Estimated by a model fitted to DFT

Compound & Method & Remark & Separation work [J m-2] \\
\hline
orthorhombic Cr$_3$C$_2$(100)/orthorhombic HfGe$_2$(010) interface & surrogate r2SCAN+rVV10 & - & 3.94 \\
hexagonal CrSb(0001)/hexagonal Ti$_5$Si$_3$(0001) interface & surrogate r2SCAN+rVV10 & - & 3.11 \\
cubic K$_2$Pt(111)/trigonal SrSb$_2$O$_6$(11$\bar{2}$0) interface & surrogate r2SCAN+rVV10 & - & 1.1 \\
cubic LiCl(100)/hexagonal YSF(10$\bar{1}$0) interface & surrogate r2SCAN+rVV10 & - & 0.35 \\
rhombohedral Bi$_2$Te$_3$(0001)/rhombohedral LaCuO$_2$(01$\bar{1}$2) interface & surrogate r2SCAN+rVV10 & - & 0.42 \\
monoclinic NdS$_2$(010)/cubic ZnAl$_2$O$_4$(100) interface & surrogate r2SCAN+rVV10 & - & 1.85 \\
P212121 ZnO2H2(010) on P3121 GaPO4(0001) & surrogate r2SCAN+rVV10 & - & 2.23 \\
trigonal HfTe$_2$(0001)/cubic LaPb$_3$(100) interface & surrogate r2SCAN+rVV10 & - & 0.92 \\
hexagonal Ti(0001)/orthorhombic YGe(001) interface & surrogate r2SCAN+rVV10 & - & 2.76 \\
cubic VRh$_3$(110)/rhombohedral Y$_2$C(0001) interface & surrogate r2SCAN+rVV10 & - & 3.68 \\
orthorhombic MoGe$_2$(101)/orthorhombic MgTe$_2$O$_5$(001) interface & surrogate r2SCAN+rVV10 & this method failed a lab check: work of separation & 0.98 \\
cubic TbAs(100)/cubic InSb(100) interface & surrogate r2SCAN+rVV10 & this method failed a lab check: work of separation & 0.7 \\
cubic Pb(100)/orthorhombic Bi$_2$SiO$_5$(100) interface & surrogate r2SCAN+rVV10 & this method failed a lab check: work of separation & 0.59 \\
cubic TiRu(100)/cubic Rh(111) interface & surrogate r2SCAN+rVV10 & - & 5.66 \\
cubic HfW$_2$(100)/orthorhombic Cr$_3$C$_2$(001) interface & surrogate r2SCAN+rVV10 & - & 5.5 \\
hexagonal NdGa$_2$(10$\bar{1}$2)/cubic GaSb(100) interface & surrogate r2SCAN+rVV10 & this method failed a lab check: work of separation & 2.02 \\